Values estimated by a neural network for materials that may not exist (not first-principles results)

1. LaRuTeO6 (P312): ML-DFT-r2SCAN m$_{h}$ 7 m_0
2. HgNi8O9 (R-3m): ML-r2SCAN, with HSE06's ε∞ ε$_{s}$ 13
3. I4/m Ta4N5(001) on R3m InGaZnO4(11-20): ML-r2SCAN+rVV10 with HSE06 band edges (remark: this method failed a lab check) n-type barrier height -0.1 eV
4. interface between VB$_{2}$ and Si(110), with Sn segregation: ML-r2SCAN with HSE06 band edges (remark: this method failed a lab check) n-type barrier height 0.4 eV
5. rubidium magnesium trifluoride (RbMgF$_{3}$) (#194), Te-for-F substitution: ML-r2SCAN with HSE06 band edges (remark: further charges may be stable) trap level E$_{t}$ − E$_{v}$ (+1/0) 3.5 eV
6. In$_{2}$GaN$_{3}$ (#36), neutral vacancy on the Ga sublattice, Ga-rich conditions: ML-DFT-r2SCAN defect formation enthalpy ΔH$_{f}$ 6.7 eV
7. Al0.1875Ga0.8125Sb/In0.1875Ga0.8125As0.25Sb0.75 on InP(110): ML-HSE06 + spin-orbit coupling (remark: this method failed a lab check) CBM of In$_{0.1875}$Ga$_{0.8125}$As$_{0.25}$Sb$_{0.75}$ relative to Al$_{0.1875}$Ga$_{0.8125}$Sb -0.2 eV
8. Na$_{3}$ZrTi$_{3}$TlS$_{16}$ (#5): ML-DFT-r2SCAN bulk elastic modulus 26 GPa
9. KTlSeO4 (Cmcm): ML-DFT-r2SCAN predicted VBM–CBM gap 3.9 eV
10. Na$_{4}$HfMo$_{4}$O$_{16}$ (100) surface (#88): ML-DFT-r2SCAN ionisation energy 7.3 eV
11. MnNi$_{3}$ (#221), neutral vacancy on the Ni sublattice, Ni-rich conditions: ML-DFT-r2SCAN defect formation enthalpy ΔH$_{f}$ 2.0 eV
12. In0.25Ga0.75As/In0.75Al0.25As0.25P0.75 on GaAs(001): ML-HSE06 + spin-orbit coupling (remark: this method failed a lab check) VBM of In$_{0.25}$Ga$_{0.75}$As relative to In$_{0.75}$Al$_{0.25}$As$_{0.25}$P$_{0.75}$ 0.4 eV
13. K$_{2}$Si$_{3}$O$_{7}$·H$_{2}$O (#14): ML-DFT-r2SCAN bulk elastic modulus 34 GPa
14. Mg$_{5}$Mn$_{2}$N$_{6}$ (#64): ML-DFT-HSE06 predicted VBM–CBM gap 1.3 eV
15. ZnFeInO$_{4}$ (#11): ML-r2SCAN+U+rVV10 predicted VBM–CBM gap 2.1 eV
16. Zn$_{4}$Se$_{3}$S (#32): ML-DFT-HSE06 clamped-ion dielectric permittivity ε(∞) 5.8